Machine-learning estimates, not calculations

According to ML-predicted r2SCAN, the Au_Si–V_Si complex, q = +1 in Si [Fd-3m] (diamond-cubic) has a hopping barrier for long-range diffusion of 1.3 eV. At the estimated r2SCAN level, Fe migration by the interstitial mechanism in ZnSe [F-43m] (zinc-blende, charge +1) shows a long-range migration barrier of 0.35 eV. At the ML-predicted HSE06 level, the Li_Ca-Nb_Ca pair in fluorite CaF2 (remark: shallow levels aren't counted) shows a transition level above valence band (-1/-2) of 8.92 eV. At the surrogate HSE06 level, F on C's site next to P on C's site in C [Fd-3m] (remark: shallow levels aren't counted) shows an energy of the 0/-1 transition below the conduction band bottom of 2.4 eV. According to ML-HSE06, Cu migration by the interstitial mechanism in GaN [P63mc] (wurtzite, charge +2) has a rate-limiting migration barrier of 0.83 eV. According to ML-estimated HSE06, the Sn_Al substitutional defect with one Si atom in place of a host Al atom as its nearest neighbour in θ-Al2O3 (remark: shallow levels aren't counted) has a E_C − ε(0/-2) of 0.27 eV. According to estimated r2SCAN, diffusing Fe interstitials in the +1 charge state in garnet Y3Al5O12 has a migration barrier of 0.49 eV. At the ML-estimated HSE06 level, the Sn_Zn-Y_Zn pair in zinc-blende ZnTe (remark: shallow levels aren't counted) shows a ε(+3/+1) − E_V of 0.65 eV. According to ML-estimated HSE06, a nearest-neighbor pair of a V_O vacancy and C replacing a Ce atom in ceria (CeO2) [Fm-3m] (remark: shallow levels aren't counted) has a transition level above valence band (+5/+4) of 0.23 eV. According to estimated HSE06, a nearest-neighbor pair of zirconium at a hafnium site and selenium in place of one oxygen atom in polar orthorhombic HfO2 has a binding energy of the pair in charge state +4 of 0.08 eV. According to estimated HSE06, a single Re atom replacing In in the first coordination shell of Ga substituting for Zn in InGaZnO4 [P2/m] (an ordered alloy) (remark: shallow levels aren't counted) has a (+2/+1) level measured from the valence band maximum of 2.56 eV. According to ML-estimated HSE06, the Zn vacancy beside a La atom occupying a Zn site in wurtzite ZnO has a binding energy with pair and constituents neutral of 2.96 eV.